Predictions of a model fitted to DFT for known or invented materials (not simulated directly):

We ran ML-r²SCAN on Rb2Lu2Si3O10 (#43) and found that its stabilisation energy of the electron polaron is 151 meV.
We ran ML-r²SCAN on Sc3U6AgTe2Se9 (#5) and found that its spectral extent of optical hyperbolicity is 0.000 eV.
When scandium titanium oxide (Sc2TiO5) (#36) is calculated with ML-r²SCAN, the average LO phonon energy is 85.6 meV.
We ran ML-r²SCAN+rVV10 with HSE06 band edges on H on the Se site in scandium indium selenide (Sc3InSe6) (#156) (remark: further charges may be stable) and found that its (-/0) acceptor level below the conduction band is 0.50 eV.
When the W(110)/BaO(001) interface is calculated with ML-r²SCAN+rVV10, the interlayer distance at the interface is 2.33 Å.
When cesium thallium cadmium fluoride (Cs2TlCd2F7) (#139) (at T = 300 K) is calculated with ML-r²SCAN, the median phonon scattering time for heat-carrying modes is 2.24 ps.
We ran ML-r²SCAN on La2Cu3Ga6 intermetallic (#189) and found that its minimum plasma energy ħω_p is 2.90 eV.
When SOCl4 (#79) is calculated with ML-r²SCAN+rVV10 and r²SCAN, the (k_t²)_max is 2.40 %.
When sodium scandium chromium sulfide (Na2ScCrS4) (#10) is calculated with ML-r²SCAN, the estimated lowest direct bandgap is 1.74 eV.
When NaLaFe(CN)6 (#163) is calculated with ML-r²SCAN with spin–orbit coupling, the hole-band spin splitting is 0.00 meV.
We ran ML-r²SCAN on BiInTeO6 (#163) and found that its ΣI_IR is 8434 km/mol.
We ran ML-HSE on Te on Cd's site in MgCd2Se2S (Cmc21) (remark: further charges may be stable) and found that its (0/+) donor level below the conduction band is 1.42 eV.
We ran ML-r²SCAN on Mo6Os intermetallic (#12) and found that its Im ε_inter at ħω = 2 eV is 33.7.
When Er2BeHgS5 (I-42d) is calculated with ML-r²SCAN (remark: 4f levels left out), the estimated logarithmic volume derivative of the minimum direct bandgap is 0.04 eV.
We ran ML-r²SCAN on NaRhSiO4 (#74) and found that its volume per atom is 10.6 Å3/atom.
We ran ML-r²SCAN on LiScGe2O6 (#14) and found that its mdh* is 7.0 m_e.